Machine-learning estimates, not calculations

Chevrel-phase Mo3Te4(10-11) on cubic HfO2(110) by surrogate r2SCAN+rVV10 (remark: this method failed a lab check: work of separation) -> interfacial work of separation 0.67 J m⁻²
P-3m1 La2O3(0001) on Pnma SrGd2O4(001) by surrogate r2SCAN+rVV10 -> interfacial work of separation 1.24 J m⁻²
fcc Cu(100) on α-Ti3SiC2(0001) by surrogate r2SCAN+rVV10 -> interfacial work of separation 4.06 J m⁻²
D03 LaMg3(100) on hexagonal Hf5Ge3(10-10) by surrogate r2SCAN+rVV10 -> interfacial work of separation 2.35 J m⁻²
P42/mnm IrO2(100) on P63/mmc Ti2GaC(0001) by surrogate r2SCAN+rVV10 -> interfacial work of separation 6.09 J m⁻²
tetragonal Mo2B(101) on hexagonal WC(11-20) by surrogate r2SCAN+rVV10 -> interfacial work of separation 5.09 J m⁻²
hexagonal Tc(0001) on β-Ta2N(11-2-1) by surrogate r2SCAN+rVV10 -> interfacial work of separation 4.65 J m⁻²
Pd(111) on PtSi(011) (MnP structure) by surrogate r2SCAN+rVV10 (remark: this method has passed no lab check, and failed one on pairs that react) -> interfacial work of separation 3.69 J m⁻²
face-centered cubic Th(100) on tetragonal WO3(001) by surrogate r2SCAN+rVV10 (remark: this method failed a lab check: work of separation) -> interfacial work of separation 3.08 J m⁻²
hexagonal NbAu2(11-20) on B1 LiH(100) by surrogate r2SCAN+rVV10 (remark: this method failed a lab check: work of separation) -> interfacial work of separation 1.15 J m⁻²
P21/c Co2Al9(001) on P63/mmc Na3As(0001) by surrogate r2SCAN+rVV10 (remark: this method failed a lab check: work of separation) -> interfacial work of separation 1 J m⁻²
Fm-3m ThN(111) on P42/mnm MgF2(100) by surrogate r2SCAN+rVV10 (remark: this method failed a lab check: work of separation) -> interfacial work of separation 0.84 J m⁻²
trigonal Ti3O(0001) on B2 TmTl(111) by surrogate r2SCAN+rVV10 -> interfacial work of separation 2.99 J m⁻²
tetragonal AgAuF4(100) on hexagonal CuAlO2(10-10) by surrogate r2SCAN+rVV10 -> interfacial work of separation 1.3 J m⁻²
body-centered cubic Ta(100) on tetragonal Ca2ZnN2(001) by surrogate r2SCAN+rVV10 (remark: this method failed a lab check: work of separation) -> interfacial work of separation 2.4 J m⁻²
I41/amd Sn(110) on P63/mcm Y5Ge3(10-10) by surrogate r2SCAN+rVV10 -> interfacial work of separation 2.25 J m⁻²
trigonal CaMg2Sb2(0001) on hexagonal K3Sb(0001) by surrogate r2SCAN+rVV10 -> interfacial work of separation 0.52 J m⁻²
hexagonal Be(10-10) on cubic LiZn(110) by surrogate r2SCAN+rVV10 -> interfacial work of separation 2.45 J m⁻²
tetragonal NbPd3(112) on rhombohedral Ga2O3(01-12) by surrogate r2SCAN+rVV10 (remark: this method failed a lab check: work of separation) -> interfacial work of separation 2.47 J m⁻²
orthorhombic Nb2B3(010) on tetragonal CuAu(001) by surrogate r2SCAN+rVV10 -> interfacial work of separation 4.02 J m⁻²
orthorhombic NiGe(101) on cubic AlP(111)A by surrogate r2SCAN+rVV10 (remark: this method failed a lab check: work of separation) -> interfacial work of separation 1.74 J m⁻²
rhombohedral Y6WO12(10-11) on rhombohedral RbHoSe2(10-14) by surrogate r2SCAN+rVV10 -> interfacial work of separation 1.25 J m⁻²
cubic ZrN(100) on L12 ScRh3(111) by surrogate r2SCAN+rVV10 -> interfacial work of separation 2.92 J m⁻²
cubic TaC(100) on wurtzite CuI(11-20) by surrogate r2SCAN+rVV10 (remark: this method failed a lab check: work of separation) -> interfacial work of separation 0.93 J m⁻²
RuAl(110) on Li3PO4(010) (lithiophosphate structure) by surrogate r2SCAN+rVV10 (remark: this method failed a lab check: a work of adhesion's change between two substrates) -> interfacial work of separation 0.79 J m⁻²
cubic Laves phase NdMg2(110) on rhombohedral B6As(10-11) by surrogate r2SCAN+rVV10 (remark: this method failed a lab check: work of separation) -> interfacial work of separation 2.99 J m⁻²
Cu3Au(111) on a TaB(101) (CrB structure) substrate by surrogate r2SCAN+rVV10 (remark: this method has passed no lab check, and failed one on pairs that react) -> interfacial work of separation 3.47 J m⁻²
Ca(001) on a NaCl(110) (rock salt structure) substrate by surrogate r2SCAN+rVV10 (remark: this method failed a lab check: a work of adhesion's change between two substrates) -> interfacial work of separation 0.51 J m⁻²
δ-TaNi3(001) on orthorhombic CuTe(001) by surrogate r2SCAN+rVV10 -> interfacial work of separation 1.61 J m⁻²
Fm-3m Al(110) on R-3m Cs2O(0001) by surrogate r2SCAN+rVV10 (remark: this method failed a lab check: work of separation) -> interfacial work of separation 0.35 J m⁻²
cubic LaCd(111) on rhombohedral NaHF2(11-20) by surrogate r2SCAN+rVV10 (remark: this method failed a lab check: work of separation) -> interfacial work of separation 0.65 J m⁻²
Cmc21 Gd3GaO6(110) on Fm-3m LiBr(100) by surrogate r2SCAN+rVV10 -> interfacial work of separation 0.53 J m⁻²